Ba2SrCd3Cl4F8 (space group I41/amd) by ML-r2SCAN+rVV10 shifted to the HSE06 gap -> E_onset (direct absorption, α = 10/μm) 6.4 eV
CsKHBr3 (space group P21/m) by ML-r2SCAN+rVV10 shifted to the HSE06 gap -> E_onset (direct absorption, α = 10/μm) 6.1 eV
KCeF5 (space group #71) by ML-r2SCAN shifted to the HSE06 gap -> E_onset (direct absorption, α = 10/μm) 5.8 eV
C14H15VO3 (space group #4) by ML-r2SCAN+rVV10 shifted to the HSE06 gap -> E_onset (direct absorption, α = 10/μm) 3.8 eV
Cs3La2US6 (space group #12) by ML-r2SCAN+rVV10 shifted to the HSE06 gap -> E_onset (direct absorption, α = 10/μm) 1.9 eV
Ag2HfWO6 (space group #225) by ML-r2SCAN shifted to the HSE06 gap -> E_onset (direct absorption, α = 10/μm) 3.8 eV
CaMoP4O12 (space group #15) by ML-r2SCAN+U shifted to the HSE06 gap -> E_onset (direct absorption, α = 10/μm) 6.2 eV
MgGe2O5 (space group Pbam) by ML-r2SCAN shifted to the HSE06 gap -> E_onset (direct absorption, α = 10/μm) 6.1 eV
Na2MgZrO4 (space group #119) by ML-r2SCAN shifted to the HSE06 gap -> E_onset (direct absorption, α = 10/μm) 6.1 eV
RbTlMgSe3 (space group #12) by ML-r2SCAN+rVV10 shifted to the HSE06 gap -> E_onset (direct absorption, α = 10/μm) 2.5 eV
Cs4H2BrF (space group P2/m) by ML-r2SCAN+rVV10 shifted to the HSE06 gap -> E_onset (direct absorption, α = 10/μm) 4.8 eV
SrMg2P2 (space group #90) by ML-r2SCAN+rVV10 shifted to the HSE06 gap -> E_onset (direct absorption, α = 10/μm) 3.1 eV
NaTe (space group #19) by ML-r2SCAN+rVV10 shifted to the HSE06 gap -> E_onset (direct absorption, α = 10/μm) 1.8 eV
MgNiW2O8 (space group P1) by ML-r2SCAN+U shifted to the HSE06 gap -> E_onset (direct absorption, α = 10/μm) 4.8 eV
K5NbO5 (space group #15) by ML-r2SCAN shifted to the HSE06 gap -> E_onset (direct absorption, α = 10/μm) 5.2 eV
Cu3NbO4 (space group #15) by ML-r2SCAN shifted to the HSE06 gap -> E_onset (direct absorption, α = 10/μm) 2.8 eV
Mn6AlInI14 (space group #4) by ML-r2SCAN+U+rVV10 shifted to the HSE06 gap -> E_onset (direct absorption, α = 10/μm) 3.5 eV
Rb2TeS2 (space group Cmc21) by ML-r2SCAN+rVV10 shifted to the HSE06 gap -> E_onset (direct absorption, α = 10/μm) 2.5 eV
Pb3Sb2S6 (space group #7) by ML-r2SCAN shifted to the HSE06 gap + SOC -> E_onset (direct absorption, α = 10/μm) 1.9 eV
Li4CdAg2Te4 (space group #164) by ML-r2SCAN shifted to the HSE06 gap -> E_onset (direct absorption, α = 10/μm) 2.9 eV
CoH10As4O16 (space group #2) by ML-r2SCAN+U+rVV10 shifted to the HSE06 gap -> E_onset (direct absorption, α = 10/μm) 6.4 eV
NaTlTeF6 (space group #83) by ML-r2SCAN shifted to the HSE06 gap -> E_onset (direct absorption, α = 10/μm) 5.8 eV
Sr3HfMo2O9 (space group C2) by ML-r2SCAN+U shifted to the HSE06 gap -> E_onset (direct absorption, α = 10/μm) 1.8 eV
Cs9HfS7O16F11 (space group #11) by ML-r2SCAN+rVV10 shifted to the HSE06 gap -> E_onset (direct absorption, α = 10/μm) 5.9 eV